At the ML-r2SCAN meta-GGA level, AgCuF6 (R-3) shows a m* of holes parallel to the (001) plane of 1.90 m0.
According to ML-r2SCAN+rVV10, ordered SnSe0.5S1.5 (P-3m1) has a m* of holes parallel to the (001) plane of 1.57 m0.
According to ML-r2SCAN+rVV10, Mg4O3S (R3m) has a m* of holes parallel to the (001) plane of 1.30 m0.
At the ML-r2SCAN+rVV10 level, Zn3GaS2ClO2 (P-3m1) shows a m* of holes parallel to the (001) plane of 0.87 m0.
At the ML-r2SCAN meta-GGA level, ordered Cs0.5Rb0.5TlB2H8 (R-3m) shows a m* of holes parallel to the (001) plane of 1.64 m0.
At the ML-r2SCAN+U level, CrAsW2O6 (R3) shows a m* of holes parallel to the (001) plane of 2.67 m0.
At the ML-r2SCAN meta-GGA level, CsYCu2O4 (P4/mmm) shows a m* of holes parallel to the (001) plane of 0.41 m0.
According to ML-r2SCAN+rVV10, PbBiSe2F (P4/nmm) has a m* of holes parallel to the (001) plane of 0.163 m0.
At the ML-r2SCAN+rVV10 level, KLiSbCl6 (P-31c) shows a m* of holes parallel to the (001) plane of 16.3 m0.
According to ML-r2SCAN meta-GGA, K2BaTa2O7 (I4/mmm) has a m* of holes parallel to the (001) plane of 2.51 m0.
At the ML-r2SCAN meta-GGA level, Sr2Pb2ErCu3O8 (P4/mmm) shows a m* of holes parallel to the (001) plane of 0.48 m0.
At the ML-r2SCAN meta-GGA level, RbKMgS2 (I-4m2) shows a m* of holes parallel to the (001) plane of 2.44 m0.